The numbers that follow are not calculations or measurements: all are machine-learned estimates of what the specified method would give. Some random noise has been added.

Here the relaxed work of separation (impurity left on the energetically preferred surface) for the NiAl(110)/MnP-type NiSi(111) junction incorporating Zr impurities at 4.4e14 cm⁻² (remark: not checked against measurements) is given by ML-estimated r2SCAN as 2.3 J/m2.
Turning to the interface between TiN(001) and Ti-ended 211 MAX-type Ti2AlC(0001) containing 12.4 S atoms per square nanometre (remark: not checked against measurements), the ML-estimated r2SCAN relaxed separation work (lower of the values for leaving the impurity on the film or on the substrate) amounts to 1.2 J/m².
Our ML-estimated r2SCAN+rVV10 estimate of the relaxed work of separation for Cd(0001) bonded to M′-fergusonite-type YTaO4(-111) with 2.9 atoms/nm² of N in between (remark: this method failed a lab check: a work of adhesion's change between two substrates) is about 0.8 J/m².
The ML-estimated r2SCAN functional places the work of adhesion (energy per area to part the interface into relaxed surfaces, leaving the impurity where the energy is lower) for an interface holding a sheet density of 7.3e14 Al atoms per cm² between Sn(100) and rock salt-type NbC(001) (remark: not checked against measurements) at about 1.2 J/m².
Based on ML-estimated r2SCAN+rVV10, the relaxed separation work (lower of the values for leaving the impurity on the film or on the substrate) for Ca(111) on Sc2O3(110) (bixbyite structure) with B at 3/4 monolayer coverage between them (remark: this method failed a lab check: a work of adhesion's change between two substrates) is estimated at about 0.87 J/m².
[ML-estimated r2SCAN] The relaxed film-substrate work of separation for the CoAl(110)/Mo-ended A15-type Mo3Si(001) junction incorporating F at an areal density of 12.6 nm^-2 (remark: not checked against measurements) is 1.1 J/m2.
For Ag(111) on LaAlO3(10-14) (rhombohedral perovskite structure) with H at a coverage of 1 ML where the two meet (remark: not checked against measurements), the ML-estimated r2SCAN separation energy per unit area (after relaxation, impurity kept on the side that minimizes the energy) is 0.5 J/m2.
Our ML-estimated r2SCAN+rVV10 estimate of the relaxed work of separation (impurity left on the energetically preferred surface) for NiAl(110)/VC(001) (rock salt structure) with N at an areal density of 10.4 nm^-2 between film and substrate (remark: this method has passed no lab check, and failed one on pairs that react) is about 1.5 J/m2.
The ML-estimated r2SCAN+rVV10 prediction for the interfacial work of separation of a layer of Cr(110) on a substrate of Pb-ended PbTiO3(100) (tetragonal perovskite structure) with O impurities at 1.3e15 cm⁻² sandwiched between them (remark: this method failed a lab check: a work of adhesion's change between two substrates) is 0.80 J/m2.
As for an interface holding 7.9e14 O atoms per square centimetre between In(101) and HfO2(100) (polar orthorhombic hafnia structure) (remark: this method failed a lab check: a work of adhesion's change between two substrates), the work of separation after relaxation with ML-estimated r2SCAN+rVV10 comes out at 1.63 J/m².
At the ML-estimated r2SCAN level, the interfacial work of separation for the Al3Sc(111)/B-ended VB2(0001) (aluminium diboride structure) interface with 1.1e15 Si atoms per square centimetre (remark: not checked against measurements) is 1.7 J/m2.
The value we adopt for the ML-estimated r2SCAN+rVV10 interfacial work of separation of tetragonal zirconia-type HfO2(101) covered first with H at a dose of 5.4e14 cm^-2 and then with Cr(110) (remark: this method failed a lab check: a work of adhesion's change between two substrates) is 1.69 J/m2.
In this work, the work of adhesion (energy per area to part the interface into relaxed surfaces, leaving the impurity where the energy is lower) for Ag(111) on Mn5Si3-type Ti5Si3(10-10) with 4.6e14 C atoms per square centimetre between them (remark: not checked against measurements) at the ML-estimated r2SCAN level is about 1.30 J/m2.
The value we adopt for the ML-estimated r2SCAN interfacial work of separation (both surfaces relaxed, impurity retained by the one that binds it more strongly) of the TiN(001)/TaN(10-11) (ε-TaN structure) junction incorporating 6.0 S atoms per square nanometre (remark: not checked against measurements) is about 0.5 J/m2.
Method: ML-estimated r2SCAN; property: relaxed work of separation; structure: NiAl(110) on fluorite-type NiSi2(110) with Cr at an areal density of 8.8 nm^-2 trapped beneath the film (remark: not checked against measurements); value: 2.39 J/m².
